None of the values below was calculated or measured; each is a machine-learned estimate of what the named method would yield. Some random noise has been added.

For substitutional Se on the Si site adjacent to Fe in an interstitial position in zinc-blende SiGe (modeled as an ordered alloy), the estimated HSE06 association energy (isolated defects minus complex) for neutral defects is about 0.5 eV.
The binding energy (positive if they attract) (between neutral defects) obtained with estimated HSE06 for the iron–sulfur complex (Feᵢ–Sᵢ) in diamond cubic Si is 1.1 eV.
Going by estimated HSE06, the binding energy (positive if they attract) (between neutral defects) for the Coᵢ–Sᵢ pair in Ge should be 1.4 eV.
If you need the pairing energy (positive = bound) for neutral pair from neutral constituents for a H_i-Na_i pair in diamond-cubic germanium (No. 227), estimated HSE06 gives 1.10 eV.
